Surrogate-model predictions

surrogate r²SCAN+rVV10 predicts that Ti2AlN(10-10) on a RbLuS2(0001) substrate (remark: this method failed a lab check: work of separation) has a W_sep of 0.23 J m-2. surrogate r²SCAN+rVV10 predicts that Fd-3m MgIn2S4(100) on Pnma CaMnO3(010) has a W_sep of 1.45 J m-2. surrogate r²SCAN+rVV10 gives MoC(10-10) on an AgBr(100) substrate (remark: this method failed a lab check: work of separation) a W_sep of 1.15 J m-2. surrogate r²SCAN+rVV10 predicts that an Au(111) coating on AlN(11−20) (wurtzite structure) (remark: this method failed its lab check) has a W_sep of 1.34 J m-2. surrogate r²SCAN+rVV10 predicts that P-421c Pd4Se(100) on Pm-3m HoTl(110) has a W_sep of 3.56 J m-2. surrogate r²SCAN+rVV10 gives Pt(111) on a cubic CuI(111)A substrate (remark: this method failed a lab check: work of separation) a W_sep of 1.31 J m-2. surrogate r²SCAN+rVV10 predicts that RbHoSe2(11-20) on a Mg2Sn(111) substrate has a W_sep of 0.78 J m-2. surrogate r²SCAN+rVV10 gives Nb5Si3(100) on a SrO2(001) substrate (remark: this method failed a lab check: work of separation) a W_sep of 5.64 J m-2.